Estimates, from a fitted model

At room temperature, AsKS₂ has an ML-estimated room-temperature thermal conductivity of 1.4 W/(m K).
At room temperature, K₃NbSe₄ (I-43m, #217) has an ML-estimated room-temperature thermal conductivity of 0.65 W/(m K).